Estimates, from a fitted model

For each compound: ML-estimated cell parameter a [Å]; ML-estimated Debye temperature [K]; ML-estimated melting point [K]; ML-estimated thermal conductivity [W/(m K)]
Zn4P6OS12 (I-43m, cubic) is 10.72 260 782 1.59
Sc2Cu4Sn5 (I4mm, tetragonal) is 5.162 280 1072 26.5
Sn6Na5O15Cl3 (P63/m, hexagonal) is 6.94 340 1362 2.96
CdBiOs (F-43m) is 6.48 190 1106 7.9
CoVTiAl (F-43m) is 6.216 490 1665 15.3
InAlZnO4 (R-3m, rhombohedral) is 3.392 530 2150 10.7
SrRbH3Pd (P63/mmc, hexagonal) is 5.133 230 887 1.66
Sr0.1Eu0.9Te (Fm-3m, cubic) is 7.90 190 1842 1.65